LaGaO3(110) on top of GeSb2Te4(0001) by ML-r2SCAN+rVV10 with HSE06 band edges → valence band offset (LaGaO3 relative to GeSb2Te4) -2.6 eV
Ga4GeO8(20-1) on top of GeSe(100) by ML-r2SCAN+rVV10 with HSE06 band edges → valence band offset (Ga4GeO8 relative to GeSe) -4.4 eV
F-43m CdS(110) on P63/mmc MoTe2(0001) by ML-r2SCAN+rVV10 with HSE06 band edges → valence band offset (CdS relative to MoTe2) -1.2 eV
Ca2Sn(100) on top of AlGaN2(010) [wurtzite (10-10)], coincidence cell 3 by ML-r2SCAN+rVV10 with HSE06 band edges → valence band offset (Ca2Sn relative to AlGaN2) 2.6 eV
CdAs2(100) on top of ZnSiN2(010) by ML-r2SCAN+rVV10 with HSE06 band edges → valence band offset (CdAs2 relative to ZnSiN2) 1.9 eV
SiC(110) [F-43m] on top of KLaO2(0001) by ML-r2SCAN+rVV10 with HSE06 band edges → valence band offset (SiC relative to KLaO2) -1.0 eV
SrAs(10-10) on top of RbTmS2(10-14) by ML-r2SCAN+rVV10 with HSE06 band edges (remark: 4f levels left out) → valence band offset (SrAs relative to RbTmS2) 1.9 eV
Pna21 CdP2(010) on Fm-3m HfO2(111) by ML-r2SCAN+rVV10 with HSE06 band edges → valence band offset (CdP2 relative to HfO2) 3.1 eV
SrMnO3(110) on top of CaF2(110), coincidence cell 2 by ML-r2SCAN+rVV10 with HSE06 band edges → valence band offset (SrMnO3 relative to CaF2) 2.9 eV
SiO2(100) [P41212] on top of Ca2NI(10-14) [R-3m] by ML-r2SCAN+rVV10 with HSE06 band edges → valence band offset (SiO2 relative to Ca2NI) -3.7 eV
Ba2ZnN2(110) on top of ferroelectric orthorhombic HfO2(100) by ML-r2SCAN+rVV10 with HSE06 band edges → valence band offset (Ba2ZnN2 relative to HfO2) 2.9 eV
HfO2(010) [Pbca] on top of AgGaTe2(101) by ML-r2SCAN+rVV10 with HSE06 band edges → valence band offset (HfO2 relative to AgGaTe2) -3.6 eV
CaZrO3(001) on top of SrBi2O4(100) by ML-r2SCAN+rVV10 with HSE06 band edges → valence band offset (CaZrO3 relative to SrBi2O4) -0.9 eV
P-3m1 CaCd2As2(0001) on P63/m Si3N4(0001) by ML-r2SCAN+rVV10 with HSE06 band edges → valence band offset (CaCd2As2 relative to Si3N4) 0.8 eV
hexagonal BN(0001) on top of Si(111) by ML-r2SCAN+rVV10 with HSE06 band edges → valence band offset (BN relative to Si) -1.8 eV
hexagonal MoTe2(0001) on top of InSb(100), coincidence cell 2 by ML-r2SCAN+rVV10 with HSE06 band edges → valence band offset (MoTe2 relative to InSb) -0.8 eV
R-3m BaSiF6(10-10) on F-43m BeSe(110) by ML-r2SCAN+rVV10 with HSE06 band edges → valence band offset (BaSiF6 relative to BeSe) -5.3 eV
MgS(100) on top of GdVO4(110) by ML-r2SCAN+rVV10 with HSE06 band edges (remark: 4f levels left out) → valence band offset (MgS relative to GdVO4) 2.9 eV
LaFeO3(100) on top of HfPdN2(110) [Pmc21] [wurtzite (10-10)] by ML-r2SCAN+rVV10 with HSE06 band edges → valence band offset (LaFeO3 relative to HfPdN2) -1.7 eV
hexagonal CdS(10-10) on top of CdTe(100), coincidence cell 2 by ML-r2SCAN+rVV10 with HSE06 band edges → valence band offset (CdS relative to CdTe) -1.0 eV
rhombohedral LaAlO3(11-20) on top of RuAs2(010) by ML-r2SCAN+rVV10 with HSE06 band edges → valence band offset (LaAlO3 relative to RuAs2) -2.5 eV
Pca21 ZrO2(100) on Immm CsS(011) by ML-r2SCAN+rVV10 with HSE06 band edges → valence band offset (ZrO2 relative to CsS) -3.5 eV
RbDyS2(10-11) on top of BeS(110) by ML-r2SCAN+rVV10 with HSE06 band edges (remark: 4f levels left out) → valence band offset (RbDyS2 relative to BeS) 0.9 eV
RbLuS2(10-14) on top of trigonal Si3N4(10-10) by ML-r2SCAN+rVV10 with HSE06 band edges → valence band offset (RbLuS2 relative to Si3N4) 0.7 eV